Estimates, from a fitted model

ML-estimated room-temperature resistivity [microhm-centimetres]:
LaB$_{5.82}$As$_{0.18}$ | 13.3
Ti$_{0.93}$Ta$_{0.07}$ | 73
Fe3As | 139
HfC2 | 60
YbP5Ni | 166
AgSb$_3$Zr$_5$ | 108
Na$_2$Mg$_7$Sn$_4$ | 150
Fe$_2$MnP | 155
MoAl2 | 71
TlGa$_2$ | 23.8
Ta$_7$Cr$_3$Rh$_8$ | 83
CeBiIr | 217
Ru2GaB2 | 45.5
La$_3$Ni$_{1.9}$Zn$_{0.1}$B$_2$N$_{2.92}$ | 68
Ni$_3$TaN | 84
B$_2$Ge$_5$Rh$_6$ | 53
VGa$_{0.0387}$C$_{0.9283}$ | 78
KIrO3 | 200
Cmcm CePdCu$_3$ | 38.6
P6$_3$/mmc Cr$_2$Ga$_2$C | 82
Ce$_3$Mn$_3$GeGa$_2$ | 278
Ba$_4$Se$_3$ | 171
PrAuSb$_2$ | 44.2
RhC2 | 73
TbB4Rh4 | 65
ErCd2Fe | 69
Y$_2$Sn$_3$Pt | 78
I4/mmm SrFe$_2$N$_{0.15}$P$_{1.85}$ | 90
Ge$_2$Ni$_2$Tm | 41.5
CrAs2 | 156
Cd$_2$Pd$_7$Ru$_2$ | 26.8
Mn$_{0.77}$Mo$_{0.23}$C | 104